Machine-learning estimates, not calculations

ML-r2SCAN+rVV10 predicts that cubic GaP (100) on a trigonal CaI2 (0001) substrate has a work of separation per unit area of 0.21 J m-2.
ML-r2SCAN+rVV10 gives cubic HoTl (110) on a pyrochlore La2Zr2O7 (110) substrate (remark: this method failed a lab check: work of separation) a work of separation per unit area of 1.2 J m-2.
ML-r2SCAN+rVV10 gives the Ag (001)/AlF3 (10−10) interface (remark: this method failed a lab check: a work of adhesion's change between two substrates) an interface separation energy of 0.25 J m-2.
ML-r2SCAN+rVV10 predicts that Fd-3m Bi2Ru2O7(100) on Fd-3m HfMo2(100) has a work of separation per unit area of 5.43 J m-2.
ML-r2SCAN+rVV10 gives orthorhombic Cu2SnTe3 (010) on a L12 Ni3Si (111) substrate a work of separation per unit area of 1.67 J m-2.
ML-r2SCAN+rVV10 gives cubic TiN (100) on a rhombohedral CsICl2 (10-11) substrate (remark: this method failed a lab check: work of separation) a work of separation per unit area of 1.47 J m-2.
ML-r2SCAN+rVV10 predicts that cubic ScAl3 (110) on a cubic SrTiO3 (110) substrate (remark: this method failed a lab check: work of separation) has a work of separation per unit area of 1.93 J m-2.
ML-r2SCAN+rVV10 predicts that rhombohedral RbHoO2 (10-14) on a tetragonal LaCuOSe (101) substrate has a work of separation per unit area of 0.89 J m-2.
ML-r2SCAN+rVV10 gives orthorhombic CrB (111) on a tetragonal PbTiO3 (100) substrate (remark: this method failed a lab check: work of separation) a work of separation per unit area of 1.49 J m-2.
ML-r2SCAN+rVV10 gives cubic Rb3AuO (100) on a tetragonal AgAuF4 (100) substrate a work of separation per unit area of 1.3 J m-2.
ML-r2SCAN+rVV10 gives tetragonal CuInS2 (110) on an orthorhombic Sr2Ta2O7 (010) substrate a work of separation per unit area of 0.81 J m-2.
ML-r2SCAN+rVV10 gives tetragonal PdHg (101) on a tetragonal CsAgO (110) substrate (remark: this method failed a lab check: work of separation) a work of separation per unit area of 0.59 J m-2.
ML-r2SCAN+rVV10 gives I41md NbAs(001) on Pca21 ZrO2(100) (remark: this method failed a lab check: work of separation) a work of separation per unit area of 2.31 J m-2.
ML-r2SCAN+rVV10 gives bcc Cs (100) on a marcasite-type CuSe2 (010) substrate a work of separation per unit area of 1.12 J m-2.
ML-r2SCAN+rVV10 gives trigonal SrMg2N2 (0001) on a SiC (110) (F-43m) substrate a work of separation per unit area of 2.37 J m-2.
ML-r2SCAN+rVV10 gives α-Ti3SiC2 (0001) on a cubic HfB12 (111) substrate a work of separation per unit area of 8.48 J m-2.
ML-r2SCAN+rVV10 predicts that hexagonal Nb3Te4 (10-10) on a monoclinic LuNbO4 (010) substrate (remark: this method failed a lab check: work of separation) has a work of separation per unit area of 0.84 J m-2.
ML-r2SCAN+rVV10 gives Pmc21 AlGaN2(010) [wurtzite (10-10)] on I4/mmm CsAuCl3(112) a work of separation per unit area of 0.49 J m-2.
ML-r2SCAN+rVV10 gives Imma Zn2SnO4(001) [spinel (100)] on F-43m ZnTe(100) a work of separation per unit area of 1.33 J m-2.
ML-r2SCAN+rVV10 gives Fm-3m Ni(110) on Im-3m V(111) a work of separation per unit area of 5.36 J m-2.
ML-r2SCAN+rVV10 gives α-Ga (100) on an orthorhombic SrCaSi (100) substrate (remark: this method failed a lab check: work of separation) a work of separation per unit area of 1.42 J m-2.
ML-r2SCAN+rVV10 predicts that tetragonal SrGa4 (112) on a tetragonal Sr2TiO4 (001) substrate (remark: this method failed a lab check: work of separation) has a work of separation per unit area of 0.72 J m-2.
ML-r2SCAN+rVV10 predicts that cubic Cu3Au (100) on a cubic HfO2 (110) substrate (remark: this method failed a lab check: work of separation) has a work of separation per unit area of 1.43 J m-2.
ML-r2SCAN+rVV10 predicts that hexagonal PdTe (0001) on an orthorhombic V6Si5 (011) substrate has a work of separation per unit area of 2.93 J m-2.
ML-r2SCAN+rVV10 gives orthorhombic CoGe2 (110) on an orthorhombic ScAlN2 (010) [wurtzite (10-10)] substrate (remark: this method failed a lab check: work of separation) a work of separation per unit area of 2.04 J m-2.
ML-r2SCAN+rVV10 predicts that fcc Ac (111) on an orthorhombic PdGe (011) substrate has a work of separation per unit area of 2.55 J m-2.
ML-r2SCAN+rVV10 gives cubic ZrC (100) on an orthorhombic InI (111) substrate (remark: this method failed a lab check: work of separation) a work of separation per unit area of 0.7 J m-2.
ML-r2SCAN+rVV10 gives R-3m NiCl2(0001) on 4H SiC(0001)A a work of separation per unit area of 0.4 J m-2.
ML-r2SCAN+rVV10 gives P42/mnm TaO2(100) on P-3m1 BaMg2Bi2(0001) (remark: this method failed a lab check: work of separation) a work of separation per unit area of 0.84 J m-2.
ML-r2SCAN+rVV10 gives rhombohedral B13C2 (0001) on a cubic SrCl2 (111) substrate (remark: this method failed a lab check: work of separation) a work of separation per unit area of 0.61 J m-2.
ML-r2SCAN+rVV10 predicts that P63/mmc Mo2GaC(10-12) on I4/mmm In(001) has a work of separation per unit area of 1.95 J m-2.
ML-r2SCAN+rVV10 predicts that P42/n Zr3Si(100) on I-4 Cu2ZnSnS4(100) (remark: this method failed a lab check: work of separation) has a work of separation per unit area of 3.26 J m-2.